Surrogate-model predictions

Ni(110) on ThNi2(10-10) by surrogate r²SCAN+rVV10 -> ideal work of separation (W_sep) 4.25 J/m^2
HoTl(100) on Ti5Se4(110) by surrogate r²SCAN+rVV10 -> ideal work of separation (W_sep) 1.82 J/m^2
tetragonal YSi2(001) on ZnSe(100) by surrogate r²SCAN+rVV10 (remark: this method failed a lab check: work of separation) -> ideal work of separation (W_sep) 1.09 J/m^2
FeSn(10-10) on Mo(110) by surrogate r²SCAN+rVV10 -> ideal work of separation (W_sep) 3.12 J/m^2
InN(0001)B on HfS2(0001) by surrogate r²SCAN+rVV10 -> ideal work of separation (W_sep) 0.36 J/m^2
WP2(010) on AlGaN2(010) [wurtzite (10-10)] by surrogate r²SCAN+rVV10 (remark: this method failed a lab check: work of separation) -> ideal work of separation (W_sep) 2.26 J/m^2
Ba3W2O9(11-20) on BeSiN2(100) by surrogate r²SCAN+rVV10 -> ideal work of separation (W_sep) 1.8 J/m^2
Zr(10-11) on Cu(110) by surrogate r²SCAN+rVV10 -> ideal work of separation (W_sep) 3.54 J/m^2
Ir2P(110) on WSi2(110) by surrogate r²SCAN+rVV10 -> ideal work of separation (W_sep) 4.33 J/m^2
BiPO4(0001) on LaSeF(0001) by surrogate r²SCAN+rVV10 -> ideal work of separation (W_sep) 1.36 J/m^2
Pmmn Cu3Ge(001) on P63/mmc Ti2InN(0001) by surrogate r²SCAN+rVV10 -> ideal work of separation (W_sep) 4.04 J/m^2
Pm-3m Sr3SnO(100) on P-3m1 La2O2S(0001) by surrogate r²SCAN+rVV10 (remark: this method failed a lab check: work of separation) -> ideal work of separation (W_sep) 0.84 J/m^2
CoSi(100) on hexagonal CdS(11-20) by surrogate r²SCAN+rVV10 (remark: this method failed a lab check: work of separation) -> ideal work of separation (W_sep) 1.03 J/m^2
NiAl(110) on Hf3Al3C5(0001) by surrogate r²SCAN+rVV10 -> ideal work of separation (W_sep) 3.1 J/m^2
NbTe4(100) on PtCoO2(11-20) by surrogate r²SCAN+rVV10 -> ideal work of separation (W_sep) 1.19 J/m^2
YMg(100) on ScPt3(100) by surrogate r²SCAN+rVV10 -> ideal work of separation (W_sep) 4.47 J/m^2